# ML estimates for possibly hypothetical materials

Formula	Method	Remark	Result
NaTa$_{0.5}$Nb$_{0.5}$O$_3$/Ba$_{0.5}$Ca$_{0.5}$HfO$_3$ heterojunction on Sr$_{0.5}$Pb$_{0.5}$SnO$_3$(001)	an ML model of a dielectric-dependent hybrid with spin–orbit coupling	this method failed a lab check	CBO (Ba$_{0.5}$Ca$_{0.5}$HfO$_3$ relative to NaTa$_{0.5}$Nb$_{0.5}$O$_3$) 2.10 eV
β-AlIn$_{0.25}$Ga$_{0.75}$O$_3$/β-Al$_{0.5}$In$_{0.5}$GaO$_3$ heterojunction on β-AlGaO$_3$(−201)	an ML model of a dielectric-dependent hybrid with spin–orbit coupling	this method failed a lab check	CBO (β-Al$_{0.5}$In$_{0.5}$GaO$_3$ relative to β-AlIn$_{0.25}$Ga$_{0.75}$O$_3$) -0.59 eV
PbZr$_{0.25}$Ge$_{0.75}$O$_3$/Sr$_{0.5}$Pb$_{0.5}$Sn$_{0.75}$Ge$_{0.25}$O$_3$ heterojunction on SrTiO$_3$(001)	an ML model of a dielectric-dependent hybrid with spin–orbit coupling	this method failed a lab check	CBO (Sr$_{0.5}$Pb$_{0.5}$Sn$_{0.75}$Ge$_{0.25}$O$_3$ relative to PbZr$_{0.25}$Ge$_{0.75}$O$_3$) -0.46 eV
NaTa$_{0.25}$Nb$_{0.75}$O$_3$/AgSbO$_3$ heterojunction on KTa$_{0.5}$Nb$_{0.5}$O$_3$(001)	an ML model of a dielectric-dependent hybrid with spin–orbit coupling	this method failed a lab check	CBO (AgSbO$_3$ relative to NaTa$_{0.25}$Nb$_{0.75}$O$_3$) -1.75 eV
β-Ga$_2$O$_3$/β-AlIn$_{0.25}$Ga$_{0.75}$O$_3$ heterojunction on β-AlGaO$_3$(010)	an ML model of a dielectric-dependent hybrid with spin–orbit coupling	this method failed a lab check	CBO (β-AlIn$_{0.25}$Ga$_{0.75}$O$_3$ relative to β-Ga$_2$O$_3$) 0.61 eV
K$_{0.5}$Na$_{0.5}$TaO$_3$/BaGeO$_3$ heterojunction on NdScO$_3$(001)	an ML model of a dielectric-dependent hybrid with spin–orbit coupling	this method failed a lab check	CBO (BaGeO$_3$ relative to K$_{0.5}$Na$_{0.5}$TaO$_3$) -1.82 eV
K$_{0.5}$Ag$_{0.5}$TaO$_3$/SrSnO$_3$ heterojunction on CaTiO$_3$(001)	an ML model of a dielectric-dependent hybrid with spin–orbit coupling	this method failed a lab check	CBO (SrSnO$_3$ relative to K$_{0.5}$Ag$_{0.5}$TaO$_3$) 0.49 eV
Ba$_{0.5}$Sr$_{0.5}$HfO$_3$/LaAl$_{0.25}$Sc$_{0.75}$O$_3$ heterojunction on Ba$_{0.5}$Sr$_{0.5}$HfO$_3$(001)	an ML model of a dielectric-dependent hybrid with spin–orbit coupling	this method failed a lab check	CBO (LaAl$_{0.25}$Sc$_{0.75}$O$_3$ relative to Ba$_{0.5}$Sr$_{0.5}$HfO$_3$) 0.60 eV